| Crystal | Symmetry | System | Functional | Remark | Result |
|---|---|---|---|---|---|
| ZnBeS₂ | P3m1 | at 300 K | ML-r²SCAN+rVV10 | - | lattice thermal conductivity κl in the absence of isotopic disorder 29 W/(m K) |
| Zr₂Ni₂InSb | I4̄2d | (101) surface, from the bulk band edges | ML-r2SCAN meta-GGA | - | IP 4.2 eV |
| arsenic trisulfide | R3̄m | - | ML-GW (G0W0@r²SCAN) | - | predicted band gap Eg 1.1 eV |
| interface of BaZrₓHf₁₋ₓO₃ (x = 0.25) with SrZrO₃ on SrTiO₃(001) | - | - | an ML model of a dielectric-dependent hybrid + spin-orbit coupling | this method failed a lab check | VBM of the first layer relative to the second layer 0.1 eV |
| Ca2V2O7 | P-1 | - | ML-r2SCAN meta-GGA | - | electron band mass 16 m_0 |
| Cs₃ZnP₃ | Iba2 | - | ML-r²SCAN+rVV10 | - | hole eff. mass 1.2 m_0 |
| interface of BaₓSr₁₋ₓTiO₃ (x = 0.5) with KₓNa₁₋ₓSbO₃ (x = 0.5) on BiScO₃(001) | - | - | an ML model of a dielectric-dependent hybrid + spin-orbit coupling | this method failed a lab check | CBM of the second layer relative to the first layer -1.9 eV |
| CoRhCuGe | F4̄3m | - | ML-r2SCAN meta-GGA | - | predicted band gap Eg 0.0 eV |
| gold containing dissolved scandium at 900 kelvin | - | - | ML-r2SCAN meta-GGA | - | intergranular segregation free energy -0.1 eV |
| Lu₂ScAl₆CNO₁₀ | Cm | - | ML-HSE06 hybrid DFT | - | E_f -2.9 eV/atom |
| TaVAu₆ | I4/mmm | Auᵢ diffusion, path: the easiest | ML-r²SCAN on a learned potential's paths | - | E_mig 0.2 eV |
| Ti₀.₉Ta₀.₁O₂.₀₅ gate dielectric on InGaAs₂ | - | - | ML-r²SCAN with hybrid band edges | a learned potential made the glass; this method failed a lab check | CBM of the insulator relative to the semiconductor 1.5 eV |
| Ta₅N₃ | Pca2₁ | - | ML-r2SCAN meta-GGA | - | elastic shear modulus 171 GPa |
| Ca₂Zr₅N₈ | Cm | - | ML-r2SCAN meta-GGA | - | E_f -1.7 eV/atom |
| Y2MgO4 | P21/m | - | ML-r2SCAN meta-GGA | - | isotope-pure κph at T = 300 K, averaged over directions (BTE, r2SCAN) 4 W/(m K) |
| ordered Cs₀.₅Na₀.₅InCl₄ | R3̄ | - | ML-r²SCAN+rVV10 | - | hole eff. mass 10 m_0 |
| amorphous B₅₅C₃₃H₁₂ (mass density 1.436 g cm⁻³) | - | - | ML-r2SCAN meta-GGA | a learned potential made the glass | static dielectric constant 8 |
| KTlCu₂Ge₂Se₆ | P4cc | (100) surface | ML-r2SCAN meta-GGA | - | specific surface energy 0.2 J/m² |
| Sc(0001)–Sr-terminated SrMoO₃(001) (cubic perovskite type) interface | - | - | ML-r²SCAN+rVV10 | this method failed a lab check | work of separation (WoS) 1.8 J/m² |
| CdAl₂Te₄ | P2₁/c | - | ML-r2SCAN meta-GGA | without LO-TO splitting | maximum zone-center phonon frequency (no LO-TO splitting) 350 cm⁻¹ |
| amorphous 71In₂O₃–29Nb₂O₅ (mol%) | - | - | ML-r²SCAN+rVV10 | a learned potential made the glass | dens. 6.2 g/cm³ |
| interface of Al₀.₃₇₅Ga₀.₆₂₅As₀.₉₃₇₅P₀.₀₆₂₅ with AlₓGa₁₋ₓAs (x = 0.4375) on GaAs(110) | - | - | ML-HSE06 + spin-orbit coupling | this method failed a lab check | VBM of the first layer relative to the second layer 0.0 eV |
| K₃Y₂Pt₂C₄O₃ | P2₁/c | - | ML-r2SCAN meta-GGA | without LO-TO splitting | maximum zone-center phonon frequency (no LO-TO splitting) 1899 cm⁻¹ |
| ordered Mg₀.₇₅Cd₀.₂₅Al₂O₄ | P6₃mc | - | ML-r2SCAN meta-GGA | without LO-TO splitting | maximum zone-center phonon frequency (no LO-TO splitting) 830 cm⁻¹ |